Estimates from a network trained on simulations for materials that may not exist (not first-principles results).

crystal & symmetry & functional & ε_inf \\
\hline
In3SiF7 & Cm & ML-HSE & 3.63 \\